Estimates for ideal, clean interfaces

Fm-3m ZrN(100) grown on Pm-3m FeNi3(100); ML-predicted r2SCAN+rVV10; ideal work of separation (W_sep) 3.1 J/m2
Fd-3m Si(111) on Pbam Ca2SnO4(010); ML-predicted r2SCAN+rVV10; ideal work of separation (W_sep) 2.6 J/m2
P2_1/m PbTi3O7(001) grown on P-3m1 MgBe2N2(0001); ML-predicted r2SCAN+rVV10; ideal work of separation (W_sep) 1.2 J/m2
I-4 ZnIn2Se4(001) grown on Fd-3m MgAl2O4(100); ML-predicted r2SCAN+rVV10; ideal work of separation (W_sep) 1.1 J/m2
P6_3/mmc MnAs(10-10) grown on P6_3/mmc Re(10-10); ML-predicted r2SCAN+rVV10; ideal work of separation (W_sep) 2.9 J/m2
Im-3m W(110) on I4/mcm CoSn2(101); ML-predicted r2SCAN+rVV10; ideal work of separation (W_sep) 3.4 J/m2
F-43m ZnSe(110) on P63/mmc LiO(0001); ML-predicted r2SCAN+rVV10; ideal work of separation (W_sep) 0.5 J/m2
I4_1md NbAs(001) grown on P6_3/mmc Ti(0001); ML-predicted r2SCAN+rVV10; ideal work of separation (W_sep) 4.6 J/m2
I4/mcm TiSb2(101) grown on Fm-3m ErSb(100); ML-predicted r2SCAN+rVV10; ideal work of separation (W_sep) 1 J/m2
Pm-3m TiIr3(111) on Fm-3m Mg2Sn(111); ML-predicted r2SCAN+rVV10 (remark: this method failed a lab check: work of separation); ideal work of separation (W_sep) 2.5 J/m2
Fm-3m RbH(110) grown on Fm-3m CaS(100); ML-predicted r2SCAN+rVV10; ideal work of separation (W_sep) 0.4 J/m2
Pm-3m TbMg(100) grown on I4/mmm Ba4Sb2O(001); ML-predicted r2SCAN+rVV10 (remark: this method failed a lab check: work of separation); ideal work of separation (W_sep) 1.1 J/m2
Pd(111)/Ta-terminated TaN(10−12) (tungsten carbide structure) interface; ML-predicted r2SCAN+rVV10 (remark: this method has passed no lab check, and failed one on pairs that react); separation work 4.9 J/m2
Pm-3m SrMnO3(100) grown on Fd-3m C(100); ML-predicted r2SCAN+rVV10; ideal work of separation (W_sep) 4.6 J/m2
P-3m1 BaMg2As2(0001) grown on P6_3mc CdSe(0001)B; ML-predicted r2SCAN+rVV10; ideal work of separation (W_sep) 1 J/m2
P-3m1 Ta2C(0001) grown on Fd-3m LaRh2(110); ML-predicted r2SCAN+rVV10; ideal work of separation (W_sep) 4.6 J/m2
Pm-3m ScPd3(110) grown on I4/mmm CaO2(001); ML-predicted r2SCAN+rVV10 (remark: this method failed a lab check: work of separation); ideal work of separation (W_sep) 4.2 J/m2
P4/mmm CoPt(100) grown on Pnma ThS2(011); ML-predicted r2SCAN+rVV10 (remark: this method failed a lab check: work of separation); ideal work of separation (W_sep) 2.1 J/m2
R-3m LiPb(10-11) grown on Fm-3m ThO2(111); ML-predicted r2SCAN+rVV10 (remark: this method failed a lab check: work of separation); ideal work of separation (W_sep) 1 J/m2
Imm2 Cu2GeTe3(101) grown on R-3m RbDyO2(0001); ML-predicted r2SCAN+rVV10 (remark: this method failed a lab check: work of separation); ideal work of separation (W_sep) 0.4 J/m2
I-42d CdSnP2(110) grown on R-3m KSmS2(10-14); ML-predicted r2SCAN+rVV10; ideal work of separation (W_sep) 0.6 J/m2
P-43n Ag3PO4(100) on Pnma SrHfO3(010); ML-predicted r2SCAN+rVV10; ideal work of separation (W_sep) 1.8 J/m2
Pnma Cr3C(010) grown on P6_3mc ZnO(10-10); ML-predicted r2SCAN+rVV10 (remark: this method failed a lab check: work of separation); ideal work of separation (W_sep) 2.9 J/m2
P4_2/mnm V8N(100) grown on Pm-3m LaZn(110); ML-predicted r2SCAN+rVV10; ideal work of separation (W_sep) 3.1 J/m2